Provenance: each value below was estimated by a machine-learned model emulating the named method, and none was calculated or measured. Some random noise has been added.

Q: What is the estimated HSE06 neutral complex binding energy for hexagonal La2O3 containing a single H atom replacing O and one Cl atom in place of a host O atom as nearest neighbours? A: 1.9 eV.
The estimated HSE06 number for the incremental interstitial binding energy of the GaV complex in silicon after capturing an extra N atom between lattice sites (remark: all defects neutral) is 4.8 eV.
What does estimated HSE06 give for the neutral-pair binding energy (positive when the pair is more stable than its separate neutral parts) of F on the Ge sublattice next to the Mn_i defect in Ge? 2.47 eV.
With estimated HSE06, the interstitial-to-cluster binding energy for interstitial vanadium held at a monovacancy with one B substituted in its first shell in Ge (remark: all defects neutral) is 4.0 eV.
For Sn(100) on V-ended V2AlC(0001) (211 MAX structure) with H impurities at 1.3e15 cm⁻² between them (remark: this method has passed no lab check, and failed one on pairs that react), the work of adhesion (energy per area to part the interface into relaxed surfaces, leaving the impurity where the energy is lower) at the estimated r2SCAN+rVV10 level of theory is 0.9 J/m².
[estimated HSE06] The defect-pair binding energy (all species neutral, positive for attraction) for a single Ru adatom immediately neighbouring the Si-on-W substitution in monolayer WSe2 is 4.1 eV.
Estimated HSE06 puts the binding energy (neutral pair relative to its separate neutral parts, positive if bound) for the nearest-neighbour pair of one Sc atom in place of a host Cu atom and an empty O lattice site in cuprite Cu2O at about -0.2 eV.
The entry for In(101) in contact with TiSi-ended Ti5Si3(10-11) (Mn5Si3 structure) across an interface containing 0.83 ML of Mg (remark: not checked against measurements) records the estimated r2SCAN separation energy per unit area (after relaxation, impurity kept on the side that minimizes the energy) as 1.5 J/m².
